{"compound": "Ir(001) on NiSi2(111) (fluorite structure)", "method": "ML-r2SCAN+rVV10", "remark": "this method failed a lab check", "work of separation [J/m^2]": 4.73}
{"compound": "glassy Zr₀.₈₅Zn₀.₁₁Fe₀.₀₄", "method": "ML-DFT (r2SCAN)", "remark": "a learned potential made the glass", "per-atom formation energy [eV/atom]": 0.05}
{"compound": "Cd₂Cl₃MgN", "space_group": "Pm", "method": "ML-r2SCAN+rVV10", "bulk modulus B_0 [GPa]": 36.2}
{"compound": "cerium hafnium selenide (CeHfSe₄)", "space_group": "C2/c", "system": "(010) facet", "method": "an ML model of the study of adsorption in HSE06 (starting from r2SCAN's structures)", "HSE06 adsorption energy of NH₃ [eV]": -0.86}
{"compound": "calcium hafnium nitride (Ca₇HfN₆)", "space_group": "Ibam", "method": "ML-DFT (r2SCAN)", "bulk modulus B_0 [GPa]": 86}
{"compound": "Gd₇InKLuO₁₆Zn₂", "space_group": "P1̄", "system": "Al-for-Zn substitution", "method": "ML-DD-RSH-CAM", "remark": "further charges may be stable", "trap level E_t − E_v (+1/0) [eV]": 5.43}
{"compound": "hexagonal Ba₄Ta₂O₉(101̄2) grown on cubic ZnGa₂O₄(110)", "method": "ML-r2SCAN+rVV10 with HSE06 band edges", "ΔE_v (Ba₄Ta₂O₉ relative to ZnGa₂O₄) [eV]": 0.79}
{"compound": "P6322 Ni3N(0001) on P42/mnm GeO2(101)", "method": "ML-r2SCAN+rVV10", "remark": "this method failed a lab check", "work of separation [J/m^2]": 2.44}
{"compound": "LaRh₃ on a Ge(110) substrate", "method": "ML-r2SCAN with HSE06 band edges", "remark": "this method failed a lab check", "barrier height Φ_Bn [eV]": 0.64}
{"compound": "barium gold gallium sulfide (BaAu₃GaS₄)", "space_group": "C222₁", "system": "(001) facet", "method": "ML-DFT (r2SCAN)", "surface energy γ [J/m^2]": 0.40}
{"compound": "Li4Sr4Sb3As", "space_group": "Pm", "system": "Zr on As's site", "method": "ML-DD-RSH-CAM", "remark": "further charges may be stable", "trap level E_t − E_v (0/−1) [eV]": 1.07}
{"compound": "CO₂Si₄", "space_group": "Fd3̄m", "method": "ML-DFT (r2SCAN)", "intrinsic resistivity at 300 K [μΩ-cm]": 35.6}
{"compound": "Mo₂O₈Si", "space_group": "P2/c", "system": "(010) facet", "method": "ML-DFT (r2SCAN)", "ionization energy [eV]": 8.83}
{"compound": "ytterbium mercury selenide (Yb₂HgSe₄)", "space_group": "Fd3̄m", "system": "(211) facet", "method": "ML-DFT (r2SCAN)", "workfunction [eV]": 5.36}
{"compound": "Pb2VF8", "space_group": "C2/m", "method": "ML-r2SCAN+U", "electron effective mass [m_0]": 24.1}
{"compound": "Mn3AuN", "space_group": "Pm-3m", "system": "Mn and Au on each other's sites, charge: 0", "method": "ML-DFT (r2SCAN)", "formation energy of a close antisite pair [eV]": 2.73}
{"compound": "HfPd3", "space_group": "P63/mmc", "system": "(0001) surface", "method": "ML-DFT (r2SCAN)", "surface energy γ [J/m^2]": 1.83}
{"compound": "V8Ca2C3N3", "space_group": "P-3m1", "method": "ML-DFT (r2SCAN)", "predicted VBM–CBM gap [eV]": 0.00}
{"compound": "monolayer MoSi₂N₄ contacted by Td-MoTe₂", "method": "ML-r2SCAN+rVV10", "W_ad (unrelaxed) [J/m^2]": 0.27}
{"compound": "interface between a-Al₀.₆Ta₀.₄O₁.₃₈N₀.₃₅ and 4H-SiC", "method": "ML-r2SCAN with hybrid band edges", "remark": "a learned potential made the glass; this method failed a lab check", "conduction-edge offset (Al₀.₆Ta₀.₄O₁.₃₈N₀.₃₅ relative to 4H-SiC) [eV]": 0.20}
{"compound": "amorphous SiO₂/HfO₂ gate stack with 75% Pa–25% Ge oxide dipole layer", "method": "ML-DFT (r2SCAN)", "remark": "a learned potential made the glass; this method failed a lab check; the HfO2 is largely crystalline", "ΔV_T [V]": -0.207}
{"compound": "Al0.3125Ga0.6875As/Si0.21875Ge0.75Sn0.03125 on GaAs(001)", "method": "ML-HSE06 + SOC", "remark": "this method failed a lab check", "ΔE_v (Al₀.₃₁₂₅Ga₀.₆₈₇₅As relative to Si₀.₂₁₈₇₅Ge₀.₇₅Sn₀.₀₃₁₂₅) [eV]": -0.63}
{"compound": "ordered Sr₀.₅Ca₀.₅Al₂", "space_group": "Cmcm", "system": "(021) facet", "method": "ML-DFT (r2SCAN)", "workfunction [eV]": 2.84}
{"compound": "Au₄Ge₃La₆Sc₃Zn₂", "space_group": "Cm", "method": "ML-DFT (r2SCAN)", "shear modulus G [GPa]": 27.4}